Predictions of a model fitted to DFT (not first-principles results)

| crystal | symmetry | case | method | result |
|---|---|---|---|---|
| P63/mmc Pm(0001) on F-43m AlAs(110) | - | - | ML-r²SCAN+rVV10 | shortest distance across 2.88 Å |
| Ag2CdSiTeS3 | Cm | Sn on Si's site | ML-r²SCAN, against HSE06's band edges | defect's deepest level, from the nearer band edge 0.342 eV |
| CdSO3 | P2 | - | ML-DFT-r2SCAN | mean longitudinal polar phonon 36.2 meV |
| CuC3N2H6S | #2 | - | ML-DFT-HSE06 | estimated least direct gap 3.39 eV |